the junction between NaSbO<sub>3</sub> and Ba<sub>0.5</sub>Pb<sub>0.5</sub>SnO<sub>3</sub> grown on La<sub>0.5</sub>Y<sub>0.5</sub>Ga<sub>0.25</sub>Sc<sub>0.75</sub>O<sub>3</sub>(001) was studied in an ML model of a dielectric-dependent hybrid + spin-orbit coupling (remark: this method failed a lab check), where its conduction band offset ΔE<sub>c</sub> (positive if lower in the first layer) equals 0.94 eV.

Within an ML model of a dielectric-dependent hybrid + spin-orbit coupling, the junction between β-Al<sub>0.75</sub>In<sub>0.25</sub>GaO<sub>3</sub> and β-(Al<sub>0.375</sub>Ga<sub>0.625</sub>)<sub>2</sub>O<sub>3</sub> grown on β-AlGaO<sub>3</sub>(−201) (remark: this method failed a lab check) is found to have a conduction band offset ΔE<sub>c</sub> (positive if lower in the first layer) of 0.12 eV.

the junction between β-(Al<sub>0.375</sub>Ga<sub>0.625</sub>)<sub>2</sub>O<sub>3</sub> and β-Al<sub>0.75</sub>In<sub>0.25</sub>GaO<sub>3</sub> grown on β-Al<sub>0.25</sub>Ga<sub>1.75</sub>O<sub>3</sub>(010) was studied in an ML model of a dielectric-dependent hybrid + spin-orbit coupling (remark: this method failed a lab check), where its conduction band offset ΔE<sub>c</sub> (positive if lower in the first layer) equals -0.28 eV.

Within an ML model of a dielectric-dependent hybrid + spin-orbit coupling, NaNbO3/LaAl0.5Sc0.5O3 on La0.5Bi0.5Al0.75Sc0.25O3(001) (remark: this method failed a lab check) is found to have a conduction band offset ΔE<sub>c</sub> (positive if lower in the first layer) of 3.00 eV.

Within an ML model of a dielectric-dependent hybrid + spin-orbit coupling, the junction between Ba<sub>0.5</sub>Pb<sub>0.5</sub>TiO<sub>3</sub> and NaTa<sub>0.5</sub>Sb<sub>0.5</sub>O<sub>3</sub> grown on KTa<sub>0.75</sub>Nb<sub>0.25</sub>O<sub>3</sub>(001) (remark: this method failed a lab check) is found to have a conduction band offset ΔE<sub>c</sub> (positive if lower in the first layer) of 0.83 eV.

the junction between β-(Al<sub>0.625</sub>Ga<sub>0.375</sub>)<sub>2</sub>O<sub>3</sub> and β-Ga<sub>2</sub>O<sub>3</sub> grown on β-InLuO<sub>3</sub>(010) was studied in an ML model of a dielectric-dependent hybrid + spin-orbit coupling (remark: this method failed a lab check), where its conduction band offset ΔE<sub>c</sub> (positive if lower in the first layer) equals -1.18 eV.

Within an ML model of a dielectric-dependent hybrid + spin-orbit coupling, BiYO3/Sr0.5Pb0.5ZrO3 on LaYO3(001) (remark: this method failed a lab check) is found to have a conduction band offset ΔE<sub>c</sub> (positive if lower in the first layer) of 0.68 eV.

Within an ML model of a dielectric-dependent hybrid + spin-orbit coupling, the junction between Ca<sub>0.5</sub>Pb<sub>0.5</sub>Zr<sub>0.5</sub>Hf<sub>0.5</sub>O<sub>3</sub> and K<sub>0.5</sub>Na<sub>0.5</sub>SbO<sub>3</sub> grown on Sr<sub>0.5</sub>Ca<sub>0.5</sub>ZrO<sub>3</sub>(001) (remark: this method failed a lab check) is found to have a conduction band offset ΔE<sub>c</sub> (positive if lower in the first layer) of -3.62 eV.

β-AlIn0.5Ga0.5O3/β-Al1.25In0.25Ga0.5O3 on β-Ga2O3(010) was studied in an ML model of a dielectric-dependent hybrid + spin-orbit coupling (remark: this method failed a lab check), where its conduction band offset ΔE<sub>c</sub> (positive if lower in the first layer) equals 0.73 eV.

the junction between La<sub>0.5</sub>Y<sub>0.5</sub>GaO<sub>3</sub> and SrSnO<sub>3</sub> grown on GdScO<sub>3</sub>(001) was studied in an ML model of a dielectric-dependent hybrid + spin-orbit coupling (remark: this method failed a lab check), where its conduction band offset ΔE<sub>c</sub> (positive if lower in the first layer) equals -1.90 eV.

Within an ML model of a dielectric-dependent hybrid + spin-orbit coupling, the junction between SrSn<sub>0.5</sub>Ge<sub>0.5</sub>O<sub>3</sub> and LaGaO<sub>3</sub> grown on SrGeO<sub>3</sub>(001) (remark: this method failed a lab check) is found to have a conduction band offset ΔE<sub>c</sub> (positive if lower in the first layer) of 2.13 eV.

the junction between Ba<sub>0.5</sub>Pb<sub>0.5</sub>ZrO<sub>3</sub> and Ba<sub>0.5</sub>Sr<sub>0.5</sub>ZrO<sub>3</sub> grown on SrHfO<sub>3</sub>(001) was studied in an ML model of a dielectric-dependent hybrid + spin-orbit coupling (remark: this method failed a lab check), where its conduction band offset ΔE<sub>c</sub> (positive if lower in the first layer) equals 0.42 eV.